Estimates, from a fitted model

Columns: ML-estimated lattice parameter c [ångströms]; ML-estimated volume per atom [Å³]
K2Cr3Si3 [P-6m2] | 8.2 21.9
SrGeN2 [R-3m] | 10.0 14.76
tetragonal NaGeS [P4/nmm] | 9.8 23.2
rhombohedral Co2.76Ni0.24Sn2S2 [R-3m] | 15.1 15.58
K3Na8MgS6Cl2O36 [R-3] | 13.1 14.42
rhombohedral Y1.92Sc0.08Fe17N3.1 [R-3m] | 9.7 12.39
rhombohedral MnFe2C2(PO4)6 [R-3] | 13.1 12.52
hexagonal BaGaTlO4 [P6322] | 9.1 16.47